A fitted model's guesses for known or invented materials (not calculations):

Ru2Si deposited on β-Ga2O3(001) was studied in ML-r2SCAN, where its interfacial energy equals 1.7 J m-2.
Within ML-HSE06, Ca2SeTe (P-4m2) is found to have a high-frequency dielectric constant of 3.8.